ML estimates for possibly hypothetical materials (not calculations).

When Cs$_2$WO$_4$ (Pnma, no. 62) is calculated with ML-DFT-r2SCAN (remark: without LO-TO splitting), the highest zone-center phonon frequency is 942 cm⁻¹. We ran ML-DFT-r2SCAN on GaAlTe$_3$ (Cmc2$_1$, no. 36) (calculated at 300 K) and found that its isotopically pure lattice thermal conductivity is 3.8 W/(m K).